Estimated by a model fitted to DFT

hexagonal Mg(10-10)/monoclinic InTaO4(110) junction
functional: surrogate r²SCAN+rVV10
remark: this method failed a lab check: work of separation
work of separation: 2.1 J/m²

orthorhombic PtGe2(010)/cubic LaTe(100) junction
functional: surrogate r²SCAN+rVV10
work of separation: 1.56 J/m²

P4/mbm V3B2(100) on R-3m SrCN2(11-20)
functional: surrogate r²SCAN+rVV10
remark: this method failed a lab check: work of separation
work of separation: 1.63 J/m²

hexagonal Zr5Al3C(10-11)/rhombohedral RbHoSe2(10-14) junction
functional: surrogate r²SCAN+rVV10
remark: this method failed a lab check: work of separation
work of separation: 1.3 J/m²